Crystal, Functional, n-type Schottky barrier [eV]
Au (001) on a BaWO4 (101) substrate, ML-r2SCAN+rVV10 with HSE06 band edges, 3.65